Machine-learning estimates, not calculations

At the ML-estimated HSE06 level, a Cl_i interstitial paired with an O atom at an interstitial site in α-Al2O3 shows a complex binding energy with E_F at the conduction band's bottom of 0.27 eV.
According to ML-HSE06, the La_Ca-Zn_Ca pair in fluorite CaF2 (remark: shallow levels aren't counted) has a (+1/-1) level measured from the valence band maximum of 7.68 eV.
At the estimated HSE06 level, In on Hf's site next to P on O's site in monoclinic HfO2 shows a complex binding energy for total charge +6 of 2.07 eV.
At the ML-estimated HSE06 level, a complex of one Ga atom in place of a host As atom and one Sc atom in place of a host Ga atom at nearest-neighbour separation in zinc-blende GaAs in F-43m shows a binding energy (positive if they attract) (between neutral defects) of 0.32 eV.
According to ML-HSE06, rhenium replacing an indium atom paired with zinc on the indium site in zinc-blende InP has a binding energy (positive if they attract) (Fermi level at the conduction band's bottom) of 0.02 eV.
According to ML-HSE06, Al on Si's site next to interstitial O in α-quartz SiO2 has a fixed-charge binding energy for Al_Si(-1) + O_i(0) → Al_Si–O_i(-1) of 0.21 eV.
At the ML-predicted HSE06 level, a H atom at an interstitial site beside Te at an O site in ceria (CeO2) in Fm-3m shows a binding energy (positive if they attract) (Fermi level at mid-gap) of 0.51 eV.
According to ML-predicted HSE06, the Cl interstitial with a single Ta atom replacing Ti as its nearest neighbour in rutile TiO2 has a binding energy (positive if they attract) (Ta_Ti(+1) + Cl_i(-1) → Ta_Ti–Cl_i(0)) of 0.13 eV.
According to ML-HSE06, Mg at a site normally held by Ga immediately neighbouring the Mn_Ga substitutional defect in monoclinic Ga2O3 has a complex binding energy for total charge +2 of 0.32 eV.
According to ML-predicted HSE06, a complex of Mg substituting for Ti and the N_i defect at nearest-neighbour separation in tetragonal SrTiO3 (remark: shallow levels aren't counted) has a transition level above valence band (0/-1) of 1.63 eV.
At the estimated HSE06 level, diffusing Ba interstitials [+2] in Si in Fd-3m (diamond-cubic) shows a rate-limiting migration barrier of 1.31 eV.
According to estimated HSE06, the nearest-neighbour pair of an interstitial Na atom and one Ca atom in place of a host Zr atom in ZrSiO4 in I41/amd (remark: shallow levels aren't counted) has a depth of the +1/-1 level below the CBM of 5.83 eV.
At the ML-HSE06 level, a nearest-neighbor pair of an O vacancy and a vacancy on the O site in monoclinic ZrO2 (remark: shallow levels aren't counted) shows a ε(-1/-2) measured down from the conduction band edge of 0.16 eV.
At the ML-predicted HSE06 level, the C_La-Mn_La complex in rhombohedral LaAlO3 in R-3c shows a pair binding energy (C_La(-1) + Mn_La(-1) → C_La–Mn_La(-2)) of 0.71 eV.
According to ML-estimated HSE06, a single As atom replacing In next to Ti occupying one In site in bixbyite In2O3 has a binding energy (positive if they attract) (Fermi level at mid-gap) of -0.34 eV.
At the ML-estimated r2SCAN level, interstitial As in charge state +1 in AlN (wurtzite) shows an energy barrier for diffusion (excluding formation) of 1.33 eV.